Predictions of a model fitted to DFT (not calculations).

Ga2Ag3PW3 [P-1], (001) surface; ML-RPBE; adsorption energy of N by RPBE: 1.57 eV
(111) Zr3O7 surface [P21/c]; ML-r2SCAN meta-GGA; adsorption energy of COOH by r2SCAN: -0.67 eV
(11-21) TiGe2 surface [P6222]; ML-r2SCAN meta-GGA; adsorption energy of OOH by r2SCAN: 1.92 eV
(01-12) Y5Na2B8 surface [P-3m1]; ML-BEEF-vdW, on RPBE's structures; adsorption energy of H by BEEF-vdW: -0.88 eV
(10-2) Au2Y6S surface [P21/c]; ML-r2SCAN meta-GGA; adsorption energy of F by r2SCAN: -3.60 eV
(111) Cu3Ge surface [Pmmn]; ML-RPBE; adsorption energy of N by RPBE: 1.32 eV
(100) HgMgSi2P4 surface [I-4]; an ML model of the study of adsorption in HSE06+D4 (starting from r2SCAN's structures); adsorption energy of O by HSE06+D4: -1.16 eV
LaInAg2Bi8 [P4/nmm], (001) surface; ML-RPBE; adsorption energy of O by RPBE: 0.84 eV
(001) Ni5CrWTa5 surface [P4/nmm]; ML-r2SCAN meta-GGA; adsorption energy of H by r2SCAN: -0.85 eV
Hf2ZnAu9 [R-3m], (10-11) surface; ML-RPBE; adsorption energy of H by RPBE: -0.04 eV
(01-11) Sc2Sr2O5 surface [P-3m1]; ML-RPBE; adsorption energy of H by RPBE: 0.65 eV
Fe3In [Fm-3m], (110) surface; ML-RPBE; adsorption energy of CH3 by RPBE: 0.72 eV
(10-11) CrB2 surface [P6/mmm]; ML-RPBE; adsorption energy of H by RPBE: -0.34 eV
(001) NbCa2O4 surface [I4/mmm]; an ML model of the study of adsorption in HSE06+D4 (starting from r2SCAN's structures); adsorption energy of H by HSE06+D4: -0.34 eV
CaSmIn2Au8 [F-43m], (111) surface; ML-RPBE; adsorption energy of CH3 by RPBE: 0.78 eV
(321) SnNb5B2 surface [I4/mcm]; ML-r2SCAN meta-GGA; adsorption energy of S by r2SCAN: -3.65 eV
(001) AgFeMn surface [P4/nmm]; ML-RPBE; adsorption energy of O by RPBE: 1.89 eV
(122) Co8Si6Sn10Pt15 surface [Amm2]; ML-RPBE; adsorption energy of H by RPBE: -0.46 eV
(100) Mn2Sc12Mg3Hf4 surface [P4/mmm]; ML-RPBE; adsorption energy of CO by RPBE: -3.25 eV
(10-10) Ca2SnGe2Pt2 surface [P-62m]; an ML model of the study of adsorption in HSE06 (starting from r2SCAN's structures); adsorption energy of O by HSE06: -0.67 eV
(100) Ac2YRb3O6 surface [C2/m]; an ML model of the study of adsorption in HSE06 (starting from r2SCAN+rVV10's structures); adsorption energy of O by HSE06: 2.17 eV
(101) NiHfP surface [Pnma]; ML-RPBE; adsorption energy of CH3 by RPBE: 0.06 eV
(0001) GaAuSn surface [P63/mmc]; ML-RPBE; adsorption energy of N by RPBE: 1.51 eV
Ti2Rh6Ge [Fm-3m], (111) surface; ML-RPBE; adsorption energy of N by RPBE: -0.10 eV